| crystal | symmetry | method | predicted band gap [eV] |
|---|---|---|---|
| Ga$_4$Cu$_3$Zr$_2$ | No. 64 | ML-DFT (r2SCAN) | 0.00 |
| RhCo$_3$Cu$_4$O$_8$ | No. 166 | ML-r2SCAN+U | 1.29 |
| La(CN2)Br | P21/m | ML-DFT (r2SCAN) | 3.65 |
| La$_2$InTe$_4$ | No. 122 | ML-optB86b-vdW | 0.00 |